# Values estimated by a neural network for materials that may not exist

* trigonal Y₂IrO₆ in P321, trigonal: ML-r2SCAN+U vibrational contribution to the free energy at 600 K -54 meV atom⁻¹
* monoclinic Ag₄P₂Se₇ in C2/c, monoclinic: ML-r2SCAN vibrational contribution to the free energy at 600 K -208 meV atom⁻¹
* TeP2Se6 in P2: ML-r2SCAN+rVV10 vibrational contribution to the free energy at 600 K -179 meV atom⁻¹
* monoclinic Ti₃PbO₈ in P2, monoclinic: ML-r2SCAN vibrational contribution to the free energy at 600 K -36 meV atom⁻¹
* tetragonal Cu₂FeSnSe₄ in I4̄2m, tetragonal: ML-r2SCAN vibrational contribution to the free energy at 600 K -186 meV atom⁻¹
* tetragonal PrCu₂Ge₂ in I4/mmm, tetragonal: ML-r2SCAN vibrational contribution to the free energy at 600 K -175 meV atom⁻¹
* hexagonal YV₃S₆ in P6₃/mcm, hexagonal: ML-r2SCAN vibrational contribution to the free energy at 600 K -91 meV atom⁻¹
* hexagonal Sc₄BiP₃ in P6₃/mmc, hexagonal: ML-r2SCAN+rVV10 vibrational contribution to the free energy at 600 K -118 meV atom⁻¹
* monoclinic ordered Ba₀.₂₅Sr₀.₅Ca₀.₂₅Se in P2/m, monoclinic: ML-r2SCAN+rVV10 vibrational contribution to the free energy at 600 K -202 meV atom⁻¹
* monoclinic Ca₂SiS₄ in P2₁, monoclinic: ML-r2SCAN vibrational contribution to the free energy at 600 K -114 meV atom⁻¹
* monoclinic Ho₉Al₂CoSe₁₂O₆ in Pc, monoclinic: ML-r2SCAN+U vibrational contribution to the free energy at 600 K -146 meV atom⁻¹
* orthorhombic AgGa₂AsTe₂ in Pbca, orthorhombic: ML-r2SCAN+rVV10 vibrational contribution to the free energy at 600 K -203 meV atom⁻¹
* MgAs2 in Pna21: ML-r2SCAN vibrational contribution to the free energy at 600 K -152 meV atom⁻¹
* trigonal CaIrWO₆ in P3̄1c, trigonal: ML-r2SCAN vibrational contribution to the free energy at 600 K -50 meV atom⁻¹
* Ba2ZnPdO6 in R-3m: ML-r2SCAN vibrational contribution to the free energy at 600 K -93 meV atom⁻¹
* Sr2FeTeZn6 in R-3m: ML-r2SCAN+U vibrational contribution to the free energy at 600 K -205 meV atom⁻¹